Sr3Be5ZnAs6 (space group Cmme) by ML-r2SCAN and r2SCAN+rVV10 => electronic permittivity 9.3